Machine-learning estimates for real and hypothetical materials:

According to ML-DFT (LDA), RuRhTe₄ (P6̄, #174) has a bulk modulus of 123 GPa. At the ML-DFT-r2SCAN level, Zr2Nb2Au (I4/mmm) shows a bulk modulus of 142 GPa. According to ML-DFT-r2SCAN, Zr₈K₂₁Cs₃O₂₈ (P1, #1) has a bulk modulus of 37.2 GPa. According to ML-r²SCAN+rVV10, CeKCsF₆ (P3̄1c, #163) has a bulk modulus of 23.9 GPa.